Approximate values: calculated results with some random noise added.

The predicted (-1/+1) CTL above the VBM for Sr on Hf's site next to interstitial H in HfZrO4 (Pc, an ordered alloy) (remark: the host may rearrange around Sr_Hf–H_i(+1)), using approximate DFT (r2SCAN), is 0.81 eV.
The entry for a vertical MoSTe/ZrS2 heterostructure of monolayers (remark: unreliable, as it has next to no gap; this method failed a lab check: barrier for holes) records the approximate r2SCAN+rVV10 with HSE06 band edges valence band discontinuity ΔEv (positive if higher in ZrS2) as about -2.1 eV.
The Schottky barrier Φn obtained with approximate r2SCAN+rVV10 with HSE06 band edges for a TiSi(001)/BaAu2P4(001) stack (remark: this method failed a lab check: a barrier's change between two metals on one substrate) is about -0.01 eV.
Result for Se in a void of the film (site 2, with 2 Ti and 6 Si as neighbours) at a contact of amorphous Ti0.50Si0.50 on Si, sample 1, approximate r2SCAN (VASP, relaxed, cutoff ev: 420, datasets: semicore) level, electron injection barrier shift: about 0.1 eV.
